Properties predicted by machine learning for known or invented materials (not simulated directly):

compound & symmetry & method & ionic permittivity \\
\hline
IrMnSrO$_6$ & P$\bar{3}$, No. 147 & ML-r2SCAN+U and PBEsol+U & 9.1 \\
MgGeB$_2$O$_6$ & R$\bar{3}$, No. 148 & ML-r2SCAN meta-GGA & 5.1 \\